{"formula": "Na5UAl3Ag3S11", "sg": "P21", "xc": "ML-r2SCAN+rVV10, without spin-orbit coupling, over all directions", "mean electron mass [electron masses]": 11.6}
{"formula": "CsLa5Cr3O17", "sg": "P-1, triclinic", "xc": "ML-r²SCAN", "mean electron mass [electron masses]": 23.5}
{"formula": "MgMn2Te2S6O3", "sg": "P-31c, trigonal", "xc": "ML-r2SCAN+U", "mean electron mass [electron masses]": 1.01}
{"formula": "AlHfVO6", "sg": "P2/c", "xc": "ML-r²SCAN", "mean electron mass [electron masses]": 3.9}
{"formula": "ZrCdSiSe5", "sg": "Imm2, orthorhombic", "xc": "ML-r2SCAN+rVV10", "mean electron mass [electron masses]": 0.57}
{"formula": "Rb3K3Sn2O3I4", "sg": "P-3m1", "xc": "ML-r2SCAN+rVV10", "mean electron mass [electron masses]": 0.76}
{"formula": "TlRbSO4", "sg": "P-1, triclinic", "xc": "ML-r²SCAN", "mean electron mass [electron masses]": 0.99}
{"formula": "potassium germanium triiodide (KGeI3)", "sg": "Pnma, orthorhombic", "xc": "ML-r2SCAN+rVV10", "mean electron mass [electron masses]": 0.47}